Estimates, from a fitted model

# ML-estimated electron affinity [eV]; ML-estimated volume per atom [Å³]; ML-estimated heat conductivity [W/(m K)]
Cl3KLiRb | 0.45 28.2 1.17
Ru0.9Sm0.1S1.92 | 4.50 15.80 8.7
PdWS4 | 4.73 20.3 12.5
Zn0.45Sn1.55N2 | 4.15 14.10 13.8
TeO | 4.29 18.92 4.32
InAs0.7N0.3 | 4.56 23.8 9.7
tetragonal Ba3N2 (P42/nmc) | 1.32 27.4 1.21
Cs2Sb0.21AgBi0.79Br6 | 3.77 36.1 0.342
Ga2TaI11 | 4.20 40.8 0.57
EuMgZnSe3 | 3.47 25.1 1.24
GeO | 3.72 15.04 6.4
KAu | 2.02 30.5 4.94
orthorhombic TlZnBr3 (Pnma) | 3.07 30.7 0.406
cubic RbSnCl3 (Pm-3m) | 3.52 33.0 1.07
SnCl4 | 4.05 31.7 1.25
cubic CH5N2SnO3 (Pm-3m) | 2.88 10.01 1.45
Na2H18Pd4C6S5 | 2.86 11.96 1.89
orthorhombic BaMgSnS4 (Ama2) | 3.30 27.0 1.10
BiCuSe2 | 4.34 24.3 0.76
Li0.8In0.2Si1.81Ga0.19N3 | 1.94 10.41 10.3
NSb | 3.77 16.86 12.1
Rb3TeBr7 | 3.12 35.9 0.386
CH6NWCl3 | 3.34 13.25 1.33
In0.88Ga0.12As | 4.67 27.2 8.3
ScBr3 | 3.78 30.5 1.70
CdH4C3SBrN2.9P0.1 | 2.99 14.38 1.15
AgAl3Sb2Se2 | 4.19 26.3 2.16
rhombohedral Co2Se3 (R-3c) | 4.68 16.50 2.50